crystal, symmetry, case, functional, cutoff frequency for 50% of the phonon heat transport [1/cm]
MgNiZrO4, P2/c, at 300 K, ML-r2SCAN+U, 67.5